# Predictions of a model fitted to DFT for real and hypothetical materials

an ML model of a dielectric-dependent hybrid + spin-orbit coupling predicts that the interface of BaHf0.75Ti0.25O3 with Ca0.5Pb0.5ZrO3 on PrScO3(001) (remark: this method failed a lab check) has a CBO (Ca0.5Pb0.5ZrO3 − BaHf0.75Ti0.25O3) of 1.07 eV.
an ML model of a dielectric-dependent hybrid + spin-orbit coupling gives LaScO3/SrZr0.25Ti0.75O3 on BaTiO3(001) (remark: this method failed a lab check) a CBO (SrZr0.25Ti0.75O3 − LaScO3) of -2.53 eV.
an ML model of a dielectric-dependent hybrid + spin-orbit coupling gives the interface of β-Al1.25In0.25Ga0.5O3 with β-Al0.25In0.5Ga1.25O3 on β-AlGaO3(001) (remark: this method failed a lab check) a CBO (β-Al0.25In0.5Ga1.25O3 − β-Al1.25In0.25Ga0.5O3) of -0.94 eV.
an ML model of a dielectric-dependent hybrid + spin-orbit coupling predicts that the interface of β-Al0.25In0.25Ga1.5O3 with β-(Sc0.125In0.875)2O3 on β-Al1.5Ga0.5O3(−201) (remark: this method failed a lab check) has a CBO (β-Sc0.25In1.75O3 − β-Al0.25In0.25Ga1.5O3) of -0.67 eV.
an ML model of a dielectric-dependent hybrid + spin-orbit coupling gives the interface of β-Al1.25In0.5Ga0.25O3 with β-(Al0.25Ga0.75)2O3 on β-Al0.75In0.5Ga0.75O3(−201) (remark: this method failed a lab check) a CBO (β-Al0.5Ga1.5O3 − β-Al1.25In0.5Ga0.25O3) of -0.41 eV.
an ML model of a dielectric-dependent hybrid + spin-orbit coupling predicts that the interface of β-Al0.5In0.25Ga1.25O3 with β-(Al0.625Ga0.375)2O3 on β-Al0.75Ga1.25O3(−201) (remark: this method failed a lab check) has a CBO (β-Al1.25Ga0.75O3 − β-Al0.5In0.25Ga1.25O3) of 0.83 eV.
an ML model of a dielectric-dependent hybrid + spin-orbit coupling predicts that the interface of β-Al0.25In0.25Ga1.5O3 with β-Al1.5In0.25Ga0.25O3 on β-In0.25Ga1.75O3(010) (remark: this method failed a lab check) has a CBO (β-Al1.5In0.25Ga0.25O3 − β-Al0.25In0.25Ga1.5O3) of 0.93 eV.
an ML model of a dielectric-dependent hybrid + spin-orbit coupling gives the interface of β-Al1.25In0.25Ga0.5O3 with β-Al0.5In0.25Ga1.25O3 on β-Ga2O3(010) (remark: this method failed a lab check) a CBO (β-Al0.5In0.25Ga1.25O3 − β-Al1.25In0.25Ga0.5O3) of -0.52 eV.
an ML model of a dielectric-dependent hybrid + spin-orbit coupling predicts that the interface of La0.5Y0.5InO3 with Ba0.5Pb0.5HfO3 on Ba0.5Sr0.5HfO3(001) (remark: this method failed a lab check) has a CBO (Ba0.5Pb0.5HfO3 − La0.5Y0.5InO3) of -0.03 eV.
an ML model of a dielectric-dependent hybrid + spin-orbit coupling predicts that the interface of β-AlGaO3 with β-(In0.25Ga0.75)2O3 on β-Ga2O3(010) (remark: this method failed a lab check) has a CBO (β-In0.5Ga1.5O3 − β-AlGaO3) of -1.58 eV.
an ML model of a dielectric-dependent hybrid + spin-orbit coupling predicts that the interface of β-(Al0.375Ga0.625)2O3 with β-(Al0.75Ga0.25)2O3 on β-Al0.25In0.5Ga1.25O3(010) (remark: this method failed a lab check) has a CBO (β-Al1.5Ga0.5O3 − β-Al0.75Ga1.25O3) of 0.65 eV.
an ML model of a dielectric-dependent hybrid + spin-orbit coupling predicts that the interface of PbSn0.5Ti0.5O3 with BiSc0.25In0.75O3 on NdScO3(001) (remark: this method failed a lab check) has a CBO (BiSc0.25In0.75O3 − PbSn0.5Ti0.5O3) of 0.54 eV.
an ML model of a dielectric-dependent hybrid + spin-orbit coupling gives BaSnO3/LaAl0.5Sc0.5O3 on SrZr0.5Sn0.5O3(001) (remark: this method failed a lab check) a CBO (LaAl0.5Sc0.5O3 − BaSnO3) of 3.40 eV.
an ML model of a dielectric-dependent hybrid + spin-orbit coupling gives the interface of Ca0.5Pb0.5Zr0.5Ge0.5O3 with KTa0.5Nb0.5O3 on KTa0.5Nb0.5O3(001) (remark: this method failed a lab check) a CBO (KTa0.5Nb0.5O3 − Ca0.5Pb0.5Zr0.5Ge0.5O3) of -2.18 eV.
an ML model of a dielectric-dependent hybrid + spin-orbit coupling gives the interface of PbTiO3 with Y0.5Bi0.5ScO3 on SrZrO3(001) (remark: this method failed a lab check) a CBO (Y0.5Bi0.5ScO3 − PbTiO3) of 1.49 eV.
an ML model of a dielectric-dependent hybrid + spin-orbit coupling gives the interface of β-(Al0.375Ga0.625)2O3 with β-Al1.25In0.25Ga0.5O3 on β-Al0.25In0.25Ga1.5O3(−201) (remark: this method failed a lab check) a CBO (β-Al1.25In0.25Ga0.5O3 − β-Al0.75Ga1.25O3) of 0.23 eV.
an ML model of a dielectric-dependent hybrid + spin-orbit coupling gives the interface of β-(In0.25Ga0.75)2O3 with β-Al0.25In0.25Ga1.5O3 on β-Al0.75In0.5Ga0.75O3(010) (remark: this method failed a lab check) a CBO (β-Al0.25In0.25Ga1.5O3 − β-In0.5Ga1.5O3) of 0.43 eV.
an ML model of a dielectric-dependent hybrid + spin-orbit coupling gives the interface of SrSn0.5Ti0.5O3 with CaHf0.5Ti0.5O3 on KTaO3(001) (remark: this method failed a lab check) a CBO (CaHf0.5Ti0.5O3 − SrSn0.5Ti0.5O3) of -0.27 eV.
an ML model of a dielectric-dependent hybrid + spin-orbit coupling predicts that the interface of β-Al0.75In0.5Ga0.75O3 with β-(Al0.75In0.25)2O3 on β-Al1.25Ga0.75O3(−201) (remark: this method failed a lab check) has a CBO (β-Al1.5In0.5O3 − β-Al0.75In0.5Ga0.75O3) of 0.86 eV.
an ML model of a dielectric-dependent hybrid + spin-orbit coupling gives the interface of YScO3 with LaAl0.75In0.25O3 on BaHf0.75Ge0.25O3(001) (remark: this method failed a lab check) a CBO (LaAl0.75In0.25O3 − YScO3) of -0.34 eV.
an ML model of a dielectric-dependent hybrid + spin-orbit coupling predicts that the interface of β-Al0.5In0.25Ga1.25O3 with β-AlGaO3 on β-AlIn0.25Ga0.75O3(001) (remark: this method failed a lab check) has a CBO (β-AlGaO3 − β-Al0.5In0.25Ga1.25O3) of 0.74 eV.
an ML model of a dielectric-dependent hybrid + spin-orbit coupling gives the interface of AgNbO3 with CaHf0.5Sn0.5O3 on BaSn0.5Ti0.5O3(001) (remark: this method failed a lab check) a CBO (CaHf0.5Sn0.5O3 − AgNbO3) of 2.97 eV.
an ML model of a dielectric-dependent hybrid + spin-orbit coupling gives the interface of BaSnO3 with LaScO3 on BaZr0.75Sn0.25O3(001) (remark: this method failed a lab check) a CBO (LaScO3 − BaSnO3) of 3.45 eV.
an ML model of a dielectric-dependent hybrid + spin-orbit coupling gives the interface of KTa0.5Sb0.5O3 with Ba0.5Ca0.5HfO3 on BaHf0.25Ti0.75O3(001) (remark: this method failed a lab check) a CBO (Ba0.5Ca0.5HfO3 − KTa0.5Sb0.5O3) of 1.36 eV.
an ML model of a dielectric-dependent hybrid + spin-orbit coupling predicts that BaTiO3/K0.5Na0.5NbO3 on SrSn0.5Ti0.5O3(001) (remark: this method failed a lab check) has a CBO (K0.5Na0.5NbO3 − BaTiO3) of -0.34 eV.
an ML model of a dielectric-dependent hybrid + spin-orbit coupling predicts that SrZrO3/Sr0.5Ca0.5TiO3 on SrTiO3(001) (remark: this method failed a lab check) has a CBO (Sr0.5Ca0.5TiO3 − SrZrO3) of -1.63 eV.
an ML model of a dielectric-dependent hybrid + spin-orbit coupling predicts that the interface of β-Al0.25In0.5Ga1.25O3 with β-AlIn0.5Ga0.5O3 on β-Al0.5Ga1.5O3(001) (remark: this method failed a lab check) has a CBO (β-AlIn0.5Ga0.5O3 − β-Al0.25In0.5Ga1.25O3) of 0.32 eV.
an ML model of a dielectric-dependent hybrid + spin-orbit coupling predicts that the interface of β-(In0.125Ga0.875)2O3 with β-Al0.75In0.5Ga0.75O3 on β-Al1.25In0.25Ga0.5O3(−201) (remark: this method failed a lab check) has a CBO (β-Al0.75In0.5Ga0.75O3 − β-In0.25Ga1.75O3) of 0.23 eV.
an ML model of a dielectric-dependent hybrid + spin-orbit coupling predicts that La0.5Bi0.5ScO3/KTa0.25Sb0.75O3 on NaNbO3(001) (remark: this method failed a lab check) has a CBO (KTa0.25Sb0.75O3 − La0.5Bi0.5ScO3) of -1.91 eV.
an ML model of a dielectric-dependent hybrid + spin-orbit coupling gives the interface of BiAl0.75Sc0.25O3 with BiAl0.25Sc0.75O3 on LaGaO3(001) (remark: this method failed a lab check) a CBO (BiAl0.25Sc0.75O3 − BiAl0.75Sc0.25O3) of 0.51 eV.
an ML model of a dielectric-dependent hybrid + spin-orbit coupling gives the interface of SrSnO3 with La0.5Y0.5LuO3 on Ba0.5Pb0.5TiO3(001) (remark: this method failed a lab check) a CBO (La0.5Y0.5LuO3 − SrSnO3) of 3.28 eV.
an ML model of a dielectric-dependent hybrid + spin-orbit coupling predicts that the interface of NaSbO3 with CaHf0.5Ti0.5O3 on NdGaO3(001) (remark: this method failed a lab check) has a CBO (CaHf0.5Ti0.5O3 − NaSbO3) of 2.21 eV.